Surrogate-model predictions

Crystal  Functional  Remark  Result
Al(111) on LaInO3(010) (orthorhombic perovskite structure)  ML-estimated r²SCAN+rVV10  this method failed a lab check: a work of adhesion's change between two substrates  work of interfacial separation per unit area 2.74 J/m²
Fm-3m Li2O(111) on P-3m1 MgBr2(0001)  ML-estimated r²SCAN+rVV10  -  interface separation energy 0.21 J/m²
Al(111) (Fm-3m) on B(10-11) (R-3m)  ML-estimated r²SCAN+rVV10  this method failed a lab check: work of separation  interface separation energy 2.57 J/m²
Cu3Au(111)/BaSO4(100) interface  ML-estimated r²SCAN+rVV10  this method failed a lab check: a work of adhesion's change between two substrates  work of interfacial separation per unit area 0.51 J/m²